Estimates for ideal, clean interfaces

R-3m Pt2Te3(0001) on P63/mcm Hf5Si3(0001); ML-predicted r2SCAN+rVV10; work of interfacial separation 2.09 J m-2
P-3m1 NiTe2(0001) on Fm-3m K2PtCl6(111); ML-predicted r2SCAN+rVV10 (remark: this method failed a lab check: work of separation); work of interfacial separation 0.33 J m-2